# A fitted model's guesses for possibly hypothetical materials (not simulated directly)

ML-r2SCAN+rVV10 predicts that glassy Si0.86Y0.14O0.81N0.75 (remark: a learned potential made the glass) has a formation energy per atom of -2.1 eV per atom.

ML-r2SCAN+rVV10 predicts that glassy SiO2-In2O3-ZnO (17.6 mol% In2O3 and 15.3 mol% ZnO, balance SiO2) (remark: a learned potential made the glass) has a formation energy per atom of -2.5 eV per atom.

ML-r2SCAN+rVV10 gives amorphous La89W11 oxide (remark: a learned potential made the glass) a formation energy per atom of -3.5 eV per atom.

ML-r2SCAN+rVV10 gives amorphous Ge54Te36Se10 (remark: a learned potential made the glass) a formation energy per atom of 0.1 eV per atom.

ML-r2SCAN+rVV10 predicts that amorphous Zn59Ti32Fe9 oxide (remark: a learned potential made the glass) has a formation energy per atom of -2.3 eV per atom.

ML-r2SCAN+rVV10 gives glassy B52Sb48 (mass density 2.161 g cm⁻³) (remark: a learned potential made the glass) a formation energy per atom of 0.4 eV per atom.

ML-r2SCAN+rVV10 predicts that glassy Nb2O5-TiO2-SiO2-BaO (26.6 mol% TiO2, 16.8 mol% SiO2 and 16.8 mol% BaO, balance Nb2O5) (remark: a learned potential made the glass) has a formation energy per atom of -3.0 eV per atom.

ML-r2SCAN+rVV10 predicts that glassy Si0.79Ca0.21O0.75N0.69 (remark: a learned potential made the glass) has a formation energy per atom of -2.1 eV per atom.